an a-Ti<sub>0.8</sub>Mg<sub>0.2</sub>O<sub>1.8</sub>/4H-SiC gate stack was studied in ML-r2SCAN with hybrid band edges (remark: a learned potential made the glass; this method failed a lab check), where its conduction-edge offset (Ti<sub>0.8</sub>Mg<sub>0.2</sub>O<sub>1.8</sub> relative to 4H-SiC) equals -0.35 eV.

Within ML-r2SCAN, neutral V<sub>O</sub> in rhombohedral Np<sub>3</sub>O<sub>2</sub> (R-3c, no. 167) (O-rich limit) is found to have a formation enthalpy of 6.20 eV.

Within ML-r2SCAN+rVV10 with HSE06 band edges, tetragonal AgGaS<sub>2</sub>(110) with a cubic Sc<sub>3</sub>InN(100) overlayer (remark: this method failed a lab check) is found to have an electron Schottky barrier of 0.51 eV.

BL ZrO<sub>2</sub> was studied in ML-r2SCAN+rVV10 (remark: this method failed a lab check), where its W<sub>sep</sub> equals 0.399 J/m2.

Within ML-r2SCAN, largely disordered AlCu in contact with a-HfSiO<sub>4</sub>, with 7 O/nm² at the interface (remark: a learned potential made the glass) is found to have an unrelaxed work of adhesion of 2.69 J/m2.

Within ML-r2SCAN, rhombohedral CdInSbTe (R3m, no. 160) (temperature: 300) is found to have a direction-averaged phonon thermal conductivity of the isotopically pure crystal at 300 K from the Boltzmann transport equation with r2SCAN of 6.2 W/m·K.

The (01-15) face of rhombohedral Sc<sub>4</sub>H<sub>3</sub>F (R-3m, no. 166) was studied in ML-r2SCAN, where its surface energy γ equals 1.03 J/m2.

monoclinic FeTh<sub>2</sub>Te<sub>5</sub> (C2/c, no. 15) (for T = 300 K) was studied in ML-r2SCAN, where its lattice thermal conductivity κ<sub>l</sub> in the absence of isotopic disorder equals 0.98 W/m·K.

amorphous Al<sub>2</sub>O<sub>3</sub>-Y<sub>2</sub>O<sub>3</sub>-TiO<sub>2</sub> (23.6 mol% Y<sub>2</sub>O<sub>3</sub> and 11.3 mol% TiO<sub>2</sub>, balance Al<sub>2</sub>O<sub>3</sub>) was studied in ML-r2SCAN (remark: a learned potential made the glass), where its energy of formation (E<sub>form</sub>) equals -3.30 eV per atom.

Zn3In(BO3)3 (R-3) was studied in ML-r2SCAN, where its G equals 53 GPa.

Within ML-r2SCAN, orthorhombic GeRuNiTe<sub>3</sub> (Pca2<sub>1</sub>, no. 29) is found to have an E<sub>form</sub> of -0.23 eV per atom.

crystalline Zr<sub>3</sub>MoN<sub>4</sub> in contact with a-SiO<sub>2</sub> was studied in ML-r2SCAN (remark: a learned potential made the glass), where its unrelaxed work of adhesion equals 1.33 J/m2.